Rough figures, taken from calculations and perturbed at random

{"formula": "α-quartz SiO2", "case": "nearest-neighbour pair of Ge on the Si sublattice and the Sn-on-Si substitution", "xc": "approximate HSE06", "remark": "the host may rearrange around Ge_Si–Sn_Si(-2); a lower state of Ge_Si–Sn_Si(-2) may be missing", "binding energy (positive if they attract) (Ge_Si(-1) + Sn_Si(-1) → Ge_Si–Sn_Si(-2)) [eV]": 0.84}
{"formula": "cubic In2O3", "case": "In vacancy beside Sn at an In site", "xc": "approximate HSE06", "binding energy with pair and constituents neutral [eV]": 1.28}
{"formula": "4H-SiC", "case": "nearest-neighbour configuration of As on the Si sublattice and P occupying one Si site", "xc": "approximate HSE06", "binding energy in the neutral charge state [eV]": -0.35}
{"formula": "zinc-blende ZnTe", "case": "aluminum substituting for zinc beside an aluminum atom occupying a zinc site", "xc": "approximate HSE06", "pair binding energy (Al_Zn(+1) + Al_Zn(+1) → Al_Zn–Al_Zn(+2)) [eV]": -0.41}
{"formula": "monoclinic Ga2O3", "case": "nearest-neighbour configuration of the Ti-on-Ga substitution and substitutional Sn on the Ga site", "xc": "approximate HSE06", "binding energy for E_F pinned at the host's own trapped hole's level [eV]": -0.74}
{"formula": "w-AlN", "case": "Y at an Al site paired with a H interstitial", "xc": "approximate HSE06", "binding energy (positive if they attract) (between neutral defects) [eV]": 0.12}
{"formula": "Si-I", "case": "P-on-Si substitution adjacent to Bi substituting for Si", "xc": "approximate HSE06", "energy released by the reaction Bi_Si(0) + P_Si(+1) → Bi_Si–P_Si(+1) [eV]": 0.3}
{"formula": "m-ZrO2", "case": "nearest-neighbor pair of an Y_Zr substitution and a Ge_Zr substitution", "xc": "approximate HSE06", "association energy for Ge_Zr(0) + Y_Zr(-1) → Ge_Zr–Y_Zr(-1) [eV]": 0.14}
{"formula": "zinc-blende GaAs", "case": "Be in place of one Ga atom next to Ga replacing an As atom", "xc": "approximate HSE06", "binding energy (Fermi level at the valence band's top) [eV]": 0.42}
{"formula": "ZrSiO4", "sg": "I41/amd", "case": "N on O's site next to N on O's site", "xc": "approximate HSE06", "binding energy (positive if they attract) (N_O(-1) + N_O(-1) → N_O–N_O(-2)) [eV]": -0.24}
{"formula": "InGaZnO4", "sg": "P2/m", "case": "Li_Zn-F_i pair, an ordered alloy", "xc": "approximate HSE06", "remark": "Li_Zn–F_i can rearrange into a lower defect; F_i(+1) can rearrange into a lower defect; F_i can rearrange into a lower defect", "binding energy associated with Li_Zn(0) + F_i(+1) → Li_Zn–F_i(+1) [eV]": 0.68}
{"formula": "polar orthorhombic HfO2", "case": "first-neighbour pair formed by substitutional La on the Hf site and a single Y atom replacing Hf", "xc": "approximate HSE06", "remark": "the host may rearrange around La_Hf–Y_Hf(+2); the host may rearrange around La_Hf(+1); the host may rearrange around Y_Hf(+1)", "binding energy associated with La_Hf(+1) + Y_Hf(+1) → La_Hf–Y_Hf(+2) [eV]": 0.47}